A fitted model's guesses

amorphous Sn29Ga12Se59 | ML-r²SCAN+rVV10 (remark: a learned potential made the glass) | E-modulus: 25.8 GPa
amorphous Te73Al18Ti9 oxide | ML-r²SCAN+rVV10 (remark: a learned potential made the glass) | E-modulus: 52.2 GPa
lanthanum zirconium oxide glass (La₀.₇₂Zr₀.₂₈O₁.₆₄) | ML-r²SCAN+rVV10 (remark: a learned potential made the glass) | E-modulus: 90 GPa
amorphous Si51Ge5Sb7W37 | ML-r²SCAN+rVV10 (remark: a learned potential made the glass) | E-modulus: 157 GPa
amorphous Fe86B10Bi4 | ML-r²SCAN (remark: a learned potential made the glass; the modulus is about 15% above a fully relaxed glass's) | E-modulus: 134 GPa
W-Si-B glass (39 at.% Si and 14 at.% B, balance W, density 2.629 g/cm³) | ML-r²SCAN+rVV10 (remark: a learned potential made the glass) | E-modulus: 247 GPa
hafnium strontium oxide glass (Hf₀.₆₃Sr₀.₃₇O₁.₆₃) | ML-r²SCAN+rVV10 (remark: a learned potential made the glass) | E-modulus: 98 GPa
indium gallium zinc hafnium oxide glass (In₀.₃₈Ga₀.₃₅Zn₀.₁₆Hf₀.₁₁O₁.₄₇₅) | ML-r²SCAN+rVV10 (remark: a learned potential made the glass) | E-modulus: 111 GPa